These calculated values have been blurred a little, so none is exact

At the approximate HSE06 hybrid DFT level, Au on Si's site next to Sn on Si's site in diamond cubic Si in Fd-3m shows a binding energy of the complex for Fermi energy at mid-gap (> 0 is attractive) of 0.61 eV.
At the approximate HSE06 hybrid DFT level, the aluminum-hafnium pair (Al_Zr–Hf_Zr) in baddeleyite (zirconium(IV) oxide) (remark: the host may rearrange around Al_Zr–Hf_Zr(+1); the host may rearrange around Al_Zr(+1)) shows a binding energy of the complex for Al_Zr^+1 + Hf_Zr^0 ⇌ (Al_Zr-Hf_Zr)^+1 (> 0 is attractive) of 0.45 eV.
According to approximate HSE06 hybrid DFT, the gallium-oxygen pair (Ga_Al–O_i) in α-aluminum(III) oxide has a binding energy of the complex for neutral defects (> 0 is attractive) of -0.5 eV.
At the approximate HSE06 hybrid DFT level, Sn on Hf's site next to Zr on Hf's site in monoclinic HfO2 in P21/c shows a binding energy of the complex for Sn_Hf^0 + Zr_Hf^0 ⇌ (Sn_Hf-Zr_Hf)^0 (> 0 is attractive) of -0.33 eV.
According to approximate HSE06 hybrid DFT, the aluminum-vacancy pair (Al_Ga–V_Ga) in β-gallium sesquioxide in C2/m, monoclinic (remark: the host may rearrange around Al_Ga–v_Ga(-2); Al_Ga–v_Ga can rearrange into a lower defect; the host may rearrange around v_Ga(-2); v_Ga can rearrange into a lower defect) has a binding energy of the complex for Al_Ga^0 + V_Ga^-2 ⇌ (Al_Ga-V_Ga)^-2 (> 0 is attractive) of -0.45 eV.
According to approximate HSE06 hybrid DFT, the nitrogen-vacancy pair (N_O–V_Ga) in monoclinic InGaZnO4 (indium gallium zinc oxide) in P2/m, monoclinic (modeled as an ordered alloy) (remark: the host may rearrange around N_O–v_Ga(0); the host may rearrange around v_Ga(0); v_Ga can rearrange into a lower defect) has a binding energy of the complex for N_O^0 + V_Ga^0 ⇌ (N_O-V_Ga)^0 (> 0 is attractive) of 3.24 eV.
At the approximate HSE06 hybrid DFT level, the scandium-yttrium pair (Sc_Hf–Y_Hf) in monoclinic ordered Hf0.5Zr0.5O2 in Pc, monoclinic (modeled as an ordered alloy) (remark: the host may rearrange around Sc_Hf–Y_Hf(+2); the host may rearrange around Sc_Hf(+1); the host may rearrange around Y_Hf(+1)) shows a binding energy of the complex for Fermi level at the host's own trapped hole's level (> 0 is attractive) of 0.7 eV.